A machine-learned model estimated all of the following values to approximate the stated functional; they are not calculations or measurements. Some random noise has been added.

The table lists the ML-r2SCAN segregation energy (negative when the best interface site is more stable than a site inside the semiconductor) for the S interstitial at the buried interface of YGe (CrB type)-covered Ge(001) (remark: an idealized interface) as -3.4 eV.
Method: ML-HSE06; property: pair binding energy; structure: the first-neighbour pair formed by Al on the Ge sublattice and Na substituting for Ge in germanium (remark: all defects neutral); value: about 1.22 eV.
Turning to Ni(111) deposited over 1.4e15 atoms/cm² of Cr on rutile-type IrO2(110) (remark: not checked against measurements), the ML-r2SCAN work of separation (relaxed, with the impurity staying on whichever surface gives the lower energy) amounts to 4.56 J/m².
The ML-HSE06 functional places the binding energy (cost of moving the two defects far apart, all species neutral) for the Sc interstitial and the Sb-on-Te substitution on neighbouring sites in zinc-blende ZnTe at about 2.8 eV.
With exchange and correlation described by ML-r2SCAN+rVV10, the relaxed film-substrate work of separation for Au(001) in contact with MgO(001) (rock salt structure) across an interface containing 3.8 atoms/nm² of Al (remark: this method failed a lab check: a work of adhesion's change between two substrates) is about 0.83 J/m2.
The ML-HSE06 data give the defect binding energy (pair and separate parts all uncharged, positive means bound) for a complex of one Co atom in an interstitial position and an interstitial Co atom at nearest-neighbour separation in zinc-blende GaSb as 1.6 eV.
